Q: What does ML-r2SCAN on a learned potential's paths give for Ni migration by the vacancy mechanism in BaCaNiZn [R3m] (path: the easiest)?
A: The migration barrier is 1.04 eV.

Q: What does ML-r2SCAN+U on a learned potential's paths give for migration of the barium vacancy in BaNiO8S2 [R-3, #148] (ion charge: 2, path: the easiest)?
A: The migration barrier is 2.91 eV.